Estimates for ideal, clean interfaces

[ML-r²SCAN+rVV10] Pnma Ni2Si(100) on R-3m LaSb5O12(10-14) (remark: this method failed a lab check: work of separation): interface separation energy = 1.8 J/m²
[ML-r²SCAN+rVV10] nickel(111) [Fm-3m] deposited on Ba2Nb5O9(001) [P4/mmm]: interface separation energy = 1.94 J/m²
[ML-r²SCAN+rVV10] Ta6S(10-1) [C2/c] deposited on Ti2AlN(0001) [P63/mmc]: interface separation energy = 4.1 J/m²
[ML-r²SCAN+rVV10] niobium carbide (100) [Fm-3m] deposited on LaCu2(0001) [P6/mmm]: interface separation energy = 2.17 J/m²
[ML-r²SCAN+rVV10] rhodium(100) [Fm-3m] deposited on strontium metaniobate (101) [P21/c] (remark: this method failed a lab check: work of separation): interface separation energy = 1.53 J/m²
[ML-r²SCAN+rVV10] Pm-3m SmRh(100) on F-43m ZnTe(100) (remark: this method failed a lab check: work of separation): interface separation energy = 2.04 J/m²
[ML-r²SCAN+rVV10] V2MoO8(010) [Cmm2] deposited on RbHoS2(0001) [R-3m]: interface separation energy = 0.49 J/m²
[ML-r²SCAN+rVV10] Fm-3m TiC(100) on P63/mmc Ti2GaC(0001): interface separation energy = 4.08 J/m²
[ML-r²SCAN+rVV10] osmium(0001) [P63/mmc] deposited on zinc telluride (110) [F-43m] (remark: this method failed a lab check: work of separation): interface separation energy = 1.84 J/m²
[ML-r²SCAN+rVV10] Pnma GeS(100) on Pnma Cs2S(001): interface separation energy = 0.49 J/m²
[ML-r²SCAN+rVV10] tantalum trisulfide (10-1) [P21/m] deposited on ceria(111) [Fm-3m] (remark: this method failed a lab check: work of separation): interface separation energy = 0.35 J/m²
[ML-r²SCAN+rVV10] Pm-3m Pd3Sn(111) on P42/mnm TaO2(101): interface separation energy = 2.11 J/m²
[ML-r²SCAN+rVV10] potassium magnesium fluoride (100) [Pm-3m] deposited on AlGaAs2(100) [P-4m2] [zincblende (110)]: interface separation energy = 0.45 J/m²
[ML-r²SCAN+rVV10] molybdenum disilicide (110) [I4/mmm] deposited on aluminum antimonide (111)A [F-43m] (remark: this method failed a lab check: work of separation): interface separation energy = 1.74 J/m²
[ML-r²SCAN+rVV10] VTc(110) [Pm-3m] deposited on cadmium silicon arsenide (101) [I-42d] (remark: this method failed a lab check: work of separation): interface separation energy = 2.15 J/m²
[ML-r²SCAN+rVV10] Im-3m Nb(111) on I-42d MgGeP2(110) (remark: this method failed a lab check: work of separation): interface separation energy = 3.64 J/m²
[ML-r²SCAN+rVV10] NaMgAs(001) [P4/nmm] deposited on palladium sulfide (101) [P42/m]: interface separation energy = 0.98 J/m²
[ML-r²SCAN+rVV10] Fm-3m Li2O(111) on F-43m ZnTe(111)B: interface separation energy = 0.46 J/m²
[ML-r²SCAN+rVV10] TaNi2(110) [I4/mmm] deposited on PtSb(10-11) [P63/mmc]: interface separation energy = 3.18 J/m²
[ML-r²SCAN+rVV10] Pm-3m Sc3InN(110) on P21/c Ba2TiO4(10-1) (remark: this method failed a lab check: work of separation): interface separation energy = 1.85 J/m²
[ML-r²SCAN+rVV10] trinickel silicide (110) [Pm-3m] deposited on rhodium silicide (110) [P213]: interface separation energy = 4.55 J/m²
[ML-r²SCAN+rVV10] Zr-terminated zirconium diboride (0001) (aluminium diboride type) covered by aluminum(001) (remark: this method has passed no lab check, and failed one on pairs that react): work of interfacial separation per unit area = 3.94 J/m²
[ML-r²SCAN+rVV10] LaRh(111) [Cmcm] deposited on carbon(0001) [P63/mmc]: interface separation energy = 0.61 J/m²
[ML-r²SCAN+rVV10] Pd5B2(201) [C2/c] deposited on tantalum nitride (11-20) [P-6m2]: interface separation energy = 3.28 J/m²